| Formula | Symmetry | Theory | Smallest vertical gap relative to the band gap E_g, both from DD-r2SCANH [eV] |
|---|---|---|---|
| Sr2InGaO5 | P4/nmm | ML-DD-r2SCANH with spin-orbit coupling | 0.049 |
| NaGa4Al7O16 | P63/mmc | ML-DD-r2SCANH with spin-orbit coupling | 0.029 |
| Sr2AlSbO5 | Pnma, No. 62 | ML-DD-r2SCANH with spin-orbit coupling | 0.049 |
| LaPaO4 | P21/c, No. 14 | ML-DD-r2SCANH with spin-orbit coupling | 0.053 |
| SrMg2As2 | P-3m1, No. 164 | ML-DD-r2SCANH with spin-orbit coupling | 0.514 |
| Ca5Sb2O2 | Cc, No. 9 | ML-DD-r2SCANH with spin-orbit coupling | 0.030 |
| Tl4Sn5S12 | P-1, No. 2 | ML-DD-r2SCANH with spin-orbit coupling | 0.076 |
| Cs2O3 | C2, No. 5 | ML-DD-r2SCANH | 0.048 |
| LiZn2BiS4 | I-42m | ML-DD-r2SCANH with spin-orbit coupling | 0.200 |
| ZnCd2In2As2Se2S | Imm2, No. 44 | ML-DD-r2SCANH with spin-orbit coupling | 0.000 |
| CuPtAsS2 | Cmc21, No. 36 | ML-DD-r2SCANH | 0.334 |
| CaZn4O5 | Cc, No. 9 | ML-DD-r2SCANH with spin-orbit coupling | 0.002 |
| Ga2Se2S | Pbam, No. 55 | ML-DD-r2SCANH | 0.009 |
| CaZn2SbI3 | Pmm2, No. 25 | ML-DD-r2SCANH with spin-orbit coupling | 0.000 |
| GaSbO4 | I41md | ML-DD-r2SCANH with spin-orbit coupling | 0.000 |
| Ag2MoO4 | Fddd | ML-DD-r2SCANH with spin-orbit coupling | 0.057 |